Estimated by a model fitted to DFT

Formula  Method  Remark  Interface separation energy [J/m²]
L12 NbIr3 (100)/tetragonal CoPt (100)  ML-estimated r2SCAN+rVV10  -  5.48
1T-PtTe2 (0001)/hexagonal Ba4Ta2O9 (0001)  ML-estimated r2SCAN+rVV10  this method failed a lab check: work of separation  0.32
body-centered tetragonal In (001)/orthorhombic TiGe2 (010)  ML-estimated r2SCAN+rVV10  -  1.52
L12 CuAu3 (111)/tetragonal TiAl3 (112)  ML-estimated r2SCAN+rVV10  -  3.11